Calculated results with some random noise added

Task: estimate the approximate r²SCAN result for Sbᵢ migration in zinc-blende ZnS (F4̄3m, no. 216) (singly negative) (remark: In r2SCAN a form with the displaced host atom further from the guest, or the host further rearranged, lies up to 0.2 eV below the lowest compact form).
Answer: E_m (3D) 0.1 eV

Q: What does approximate r²SCAN give for Cuᵢ migration in zinc-blende ZnSe (F4̄3m, no. 216) (singly positive)?
A: The E_m (3D) is 0.53 eV.

Task: estimate the approximate r²SCAN result for Si migration by the interstitial mechanism in ZrO2 (P21/c) (monoclinic, charge +4).
Answer: 2D migration barrier in the (1 0 0) plane 2.41 eV

Q: What does approximate r²SCAN give for Al migration by the vacancy mechanism in NiSi (Pnma) (orthorhombic, on Ni's site, paired with a vacancy of Ni)?
A: The migration barrier E_m in the [0 1 0] direction is 2.44 eV.

Q: What does approximate HSE give for Sᵢ migration in rock-salt magnesium oxide (Fm3̄m, no. 225) (doubly positive)?
A: The 2D migration barrier in the (1 1 1) plane is 0.47 eV.

Task: estimate the approximate r²SCAN result for Hᵢ migration in monoclinic hafnium oxide (P2₁/c, no. 14) (singly positive).
Answer: 2D migration barrier in the (1 0 0) plane 0.11 eV

Task: estimate the approximate HSE result for Gaᵢ migration in rhombohedral lanthanum aluminate (R3̄c, no. 167) (triply positive).
Answer: migration barrier E_m in the [1 2 1̄] direction 0.3 eV

Q: What does approximate r²SCAN give for Clᵢ migration in α-quartz germanium dioxide (P3₁21, no. 152) (singly negative)?
A: The migration barrier E_m in the [0 0 1] direction is 0.32 eV.

Q: What does approximate HSE give for v_Si-mediated O_Si diffusion in diamond-cubic silicon (Fd3̄m, no. 227) (singly negative, unpaired electrons: 1) (remark: The program warned of excitonic_instability at the lowest form or on the highest hop, so an electronic state may not be the lowest; In HSE06 the form with 3 unpaired electrons is 0.09 eV lower, and its own barrier is 2.28 eV)?
A: The E_m (3D) is 1.9 eV.

Q: What does approximate HSE give for Pdᵢ migration in β-gallium oxide (C2/m, no. 12) (doubly positive)?
A: The migration barrier E_m in the [0 1 0] direction is 1.28 eV.

Task: estimate the approximate HSE result for v_Ga-mediated B_Ga diffusion in zinc-blende gallium antimonide (F4̄3m, no. 216) (triply negative).
Answer: E_m (3D) 2.67 eV

Task: estimate the approximate HSE result for Siᵢ migration in bixbyite yttrium oxide (Ia3̄, no. 206) (net charge 0).
Answer: E_m (3D) 1.5 eV

Task: estimate the approximate HSE result for Zrᵢ migration in ordered zinc-blende SiGe (F4̄3m, no. 216) (net charge 0, unpaired electrons: 2).
Answer: E_m (3D) 2.34 eV

Q: What does approximate r²SCAN give for Inᵢ migration in wurtzite beryllium oxide (P6₃mc, no. 186) (singly positive)?
A: The E_m (3D) is 2.39 eV.

Task: estimate the approximate r²SCAN result for Tiᵢ migration in zircon-type ZrSiO₄ (I4₁/amd, no. 141) (net charge +4) (remark: In r2SCAN a form with the displaced host atom further from the guest, or the host further rearranged, lies up to 0.6 eV below the lowest compact form).
Answer: migration barrier E_m in the [0 0 1] direction 0.57 eV

Q: What does approximate r²SCAN give for v_N-mediated P_N diffusion in wurtzite gallium nitride (P6₃mc, no. 186) (singly positive)?
A: The E_m (3D) is 3.9 eV.